Estimates from a network trained on simulations for possibly hypothetical materials

Within ML-HSE06, Ni on V's site in Ca2V2O7 (space group C2/m) (remark: further charges may be stable) is found to have a (+/0) donor level above the valence band of 1.29 eV.
Within ML-HSE06, interstitial Ge in Al2GeSe (space group I-42d) (remark: further charges may be stable) is found to have a (+/0) donor level above the valence band of 1.03 eV.
Within ML-r2SCAN with HSE06 band edges, an O-site vacancy (VO) in Mn3Co2O9 (space group No. 2) (remark: further charges may be stable) is found to have a (+/0) donor level above the valence band of 1.72 eV.
Within ML-DD-RSH-CAM, O incorporated on the C sublattice (OC) in silicon carbide (SiC) (space group No. 186) (remark: further charges may be stable) is found to have a (+/0) donor level above the valence band of 2.67 eV.